Crystal	Space group	Method	Refractive index at long wavelengths
orthorhombic ZnCl2	Ibam	ML-r²SCAN+rVV10 shifted to the HSE06 gap	1.72
tetragonal NaSr2NSe	P4/mmm	ML-r²SCAN shifted to the HSE06 gap	2.28
monoclinic ordered Ba0.75Sr0.25CoO3	Pm	ML-r²SCAN shifted to the HSE06 gap	2.30
Cs2TlNi2F7	I4/mmm	ML-r²SCAN+U shifted to the HSE06 gap	1.65
triclinic AgHg3GaS5	P1	ML-r²SCAN shifted to the HSE06 gap	2.75
NaFe2Br8	P-1	ML-r²SCAN+U+rVV10 shifted to the HSE06 gap	2.14
triclinic KMnSn3O8	P1	ML-r²SCAN+U shifted to the HSE06 gap	1.90
SrMo2O6	C2/m	ML-r²SCAN shifted to the HSE06 gap	2.25
triclinic CsRb2MnBr6	P-1	ML-r²SCAN+U+rVV10 shifted to the HSE06 gap	1.96
monoclinic Bi2SnO5	C2/c	ML-r²SCAN shifted to the HSE06 gap + spin-orbit coupling	2.34
NaSnBrF4	C2/m	ML-r²SCAN shifted to the HSE06 gap	1.542
tetragonal Co2Sc2O7	I4_1/amd	ML-r²SCAN+U shifted to the HSE06 gap	2.94
rhombohedral Tl2CaMo2O8	R-3m	ML-r²SCAN shifted to the HSE06 gap	2.05
orthorhombic (NO4)2Pd(NO3)Cl5	Pnma	ML-r²SCAN+U+rVV10 shifted to the HSE06 gap	1.86
orthorhombic Cu2CdSnTe4	Pmn2_1	ML-r²SCAN shifted to the HSE06 gap	3.40
triclinic ZnIn2Cl2F2	P-1	ML-r²SCAN+rVV10 shifted to the HSE06 gap	2.18